Surrogate-model predictions

| formula | symmetry | system | functional | remark | result |
|---|---|---|---|---|---|
| C | Fd-3m | interstitial H next to interstitial Na | surrogate HSE06 | shallow levels aren't counted | transition level below conduction band (+2/+1) 4.9 eV |
| CuAu-I ordered In0.5Ga0.5As | P-4m2 | complex formed by an interstitial vanadium atom and an interstitial H atom, ordered alloy | ML-predicted HSE06 | shallow levels aren't counted | transition level below conduction band (+2/+1) 0.18 eV |
| hafnon (HfSiO4) | - | Si-Nb pair (Si_Hf–Nb_Hf) | ML-HSE06 | shallow levels aren't counted | transition level below conduction band (-2/-3) 1.42 eV |
| hexagonal La2O3 | - | Y-Se pair (Y_La–Se_O) | ML-estimated HSE06 | shallow levels aren't counted | transition level below conduction band (+4/+2) 4.28 eV |
| low quartz (SiO2) | - | K-Cu pair (K_i–Cu_i) | ML-predicted HSE06 | shallow levels aren't counted | transition level below conduction band (+3/+2) 6.84 eV |
| 2H-WSe2 | - | F-Ge pair (F_i–Ge_W) | ML-predicted HSE06 | shallow levels aren't counted | transition level below conduction band (-2/-3) 0.29 eV |
| rutile GeO2 | P42/mnm | I on O's site next to interstitial H | ML-HSE06 | shallow levels aren't counted | transition level below conduction band (+3/+2) 3.7 eV |
| wurtzite AlN | P63mc | H-Fe pair (H_i–Fe_i) | ML-predicted HSE06 | shallow levels aren't counted | transition level below conduction band (0/-1) 1.24 eV |
| zinc-blende ZnS | F-43m | C on S's site next to interstitial Li | ML-estimated HSE06 | shallow levels aren't counted | transition level below conduction band (+1/0) 2.82 eV |
| monoclinic ZrO2 | - | Ti-Nb pair (Ti_Zr–Nb_Zr) | ML-predicted HSE06 | shallow levels aren't counted | transition level below conduction band (+2/+1) 4.98 eV |
| anatase (TiO2) | - | Zn-N pair (Zn_Ti–N_O) | estimated HSE06 | shallow levels aren't counted | transition level below conduction band (+5/+3) 2.01 eV |
| zinc-blende InP | F-43m | O-Ga pair (O_P–Ga_P) | surrogate HSE06 | shallow levels aren't counted | transition level below conduction band (+2/+1) 1.1 eV |
| rhombohedral LaAlO3 | R-3c | Se on O's site next to Si on Al's site | estimated HSE06 | shallow levels aren't counted | transition level below conduction band (+5/+3) 4.85 eV |
| monoclinic Ga2O3 | - | Li-Ni pair (Li_i–Ni_Ga) | ML-estimated HSE06 | shallow levels aren't counted | transition level below conduction band (+1/0) 3.18 eV |
| zinc-blende SiGe | F-43m | vacancy of Ge next to interstitial Mn, an ordered alloy | ML-HSE06 | shallow levels aren't counted | transition level below conduction band (-1/-2) 0.02 eV |
| m-HfO2 | - | Cu-F pair (Cu_i–F_O) | ML-predicted HSE06 | shallow levels aren't counted | transition level below conduction band (+3/+2) 3.62 eV |
| Si2N2O | Cmc21 | Cd on Si's site next to a vacancy of Si | ML-estimated HSE06 | shallow levels aren't counted | transition level below conduction band (-5/-6) 1.44 eV |
| 2H-WS2 | P63/mmc | Cu-C pair (Cu_i–C_S) | ML-HSE06 | shallow levels aren't counted | transition level below conduction band (0/-1) 1.05 eV |
| wurtzite ZnO | P63mc | Fe on Zn's site next to Ga on O's site | ML-HSE06 | shallow levels aren't counted | transition level below conduction band (+3/+2) 1.9 eV |
| wurtzite GaN | P63mc | H-Y pair (H_i–Y_Ga) | estimated HSE06 | shallow levels aren't counted | transition level below conduction band (+1/-1) 0.37 eV |
| bixbyite In2O3 | Ia-3 | P on In's site next to interstitial H | ML-HSE06 | shallow levels aren't counted | transition level below conduction band (+3/+1) 0.55 eV |
| cubic GaAs | - | Be-As pair (Be_Ga–As_Ga) | ML-estimated HSE06 | shallow levels aren't counted | transition level below conduction band (0/-1) 0.26 eV |